Estimates for ideal, clean interfaces

crystal & theory & remark & W$_{sep}$ [J/m²] \\
\hline
BiGaO$_{3}$(100) [Pcca] covered by MoO$_{2}$(001) [P4$_{2}$/mnm] & ML-predicted r2SCAN+rVV10 & this method failed a lab check: work of separation & 1.86 \\
Li$_{2}$Te(111) [Fm$\bar{3}$m] covered by Ga(100) [Cmce] & ML-predicted r2SCAN+rVV10 & this method failed a lab check: work of separation & 0.52 \\
Fm-3m Cs2PtCl6(111) on R-3m RbErS2(0001) & ML-predicted r2SCAN+rVV10 & - & 0.33 \\
Li$_{2}$S(110) [Fm$\bar{3}$m] covered by MoP$_{2}$(111) [Cmc2$_{1}$] & ML-predicted r2SCAN+rVV10 & this method failed a lab check: work of separation & 0.62 \\
CaSnO$_{3}$(010) [Pnma] covered by LaScO$_{3}$(001) [Pnma] & ML-predicted r2SCAN+rVV10 & - & 1.84 \\
PdSb$_{2}$(100) [Pa$\bar{3}$] covered by Cu(100) [Fm$\bar{3}$m] & ML-predicted r2SCAN+rVV10 & - & 1.9 \\
NaLuS$_{2}$(10$\bar{1}$4) [R$\bar{3}$m] covered by Li(100) [Im$\bar{3}$m] & ML-predicted r2SCAN+rVV10 & this method failed a lab check: work of separation & 0.68 \\
NaMgF$_{3}$(001) [Pnma] covered by Xe(110) [Fm$\bar{3}$m] & ML-predicted r2SCAN+rVV10 & - & 0.15 \\